These calculated values have been blurred a little, so none is exact.

Within the approximate r2SCAN+rVV10 with HSE06 band edges approximation, the valence band discontinuity ΔE_v (positive if higher in the film) for the SiC(110) [F-43m]/SrMg2Bi2(0001) interface takes the value -1.6 eV.
In approximate r2SCAN+rVV10 with HSE06 band edges, the valence band discontinuity ΔE_v (positive if higher in the film) associated with the TaON(100)/Ba2ZrS4(001) interface is -1.4 eV.
For F-43m BeTe(110) on P63mc InN(11-20), approximate r2SCAN+rVV10 with HSE06 band edges gives the valence band discontinuity ΔE_v (positive if higher in the film) as 0.9 eV.
The table lists the approximate r2SCAN+rVV10 with HSE06 band edges valence band discontinuity ΔE_v (positive if higher in the film) for the FeSi2(010)/BaCu4S3(010) interface as about -0.34 eV.
Checked the approximate r2SCAN+rVV10 with HSE06 band edges valence band discontinuity ΔE_v (positive if higher in the film) for the HfSe2(0001)/AlGaAs2(112) [zincblende (110)] interface and got -0.26 eV.
The approximate r2SCAN+rVV10 with HSE06 band edges result for the valence band discontinuity ΔE_v (positive if higher in the film) of the BaO(100)/hexagonal Si3N4(10-10) interface is -0.4 eV.
If you need the valence band discontinuity ΔE_v (positive if higher in the film) for F-43m AlAs(110) on Pm-3m K3OI(100), approximate r2SCAN+rVV10 with HSE06 band edges gives about 0.22 eV.
The predicted valence band discontinuity ΔE_v (positive if higher in the film) for the GeSb2Te4(0001)/CaCd2As2(0001) interface, using approximate r2SCAN+rVV10 with HSE06 band edges, is -0.3 eV.
In the approximate r2SCAN+rVV10 with HSE06 band edges description of the tetragonal HfO2(101)/HgCdO2(100) interface, the valence band discontinuity ΔE_v (positive if higher in the film) is -1.64 eV.
Density functional theory with approximate r2SCAN+rVV10 with HSE06 band edges puts the valence band discontinuity ΔE_v (positive if higher in the film) for the VFeSb(110)/LiB3O5(100) interface at 5.25 eV.
The table lists the approximate r2SCAN+rVV10 with HSE06 band edges valence band discontinuity ΔE_v (positive if higher in the film) for the AcCl3(11-20)/CdZnTe2(100) [zincblende (110)] interface as -3.1 eV.
Going by approximate r2SCAN+rVV10 with HSE06 band edges, the valence band discontinuity ΔE_v (positive if higher in the film) for the PbZrO3(100)/HgCdTe2(100) [zincblende (110)] interface should be about -0.9 eV.
In this work, the valence band discontinuity ΔE_v (positive if higher in the film) for the cubic C(111)/In4Te3(010) interface at the approximate r2SCAN+rVV10 with HSE06 band edges level is about -1.9 eV.
We report the approximate r2SCAN+rVV10 with HSE06 band edges valence band discontinuity ΔE_v (positive if higher in the film) for Fm-3m LuN(100) on Fd-3m C(100) as 0.2 eV.
The table lists the approximate r2SCAN+rVV10 with HSE06 band edges valence band discontinuity ΔE_v (positive if higher in the film) for the CdZnTe2(100) [zincblende (110)]/Ag2SiS3(001) interface as 1.02 eV.
Density functional theory with approximate r2SCAN+rVV10 with HSE06 band edges puts the valence band discontinuity ΔE_v (positive if higher in the film) for the AlP(100)/SrO2(001) interface at about 0.8 eV.
Using approximate r2SCAN+rVV10 with HSE06 band edges, we find that the valence band discontinuity ΔE_v (positive if higher in the film) for the Si3Ge(110) [diamond structure (100)]/WSe2(0001) interface is 0.66 eV.
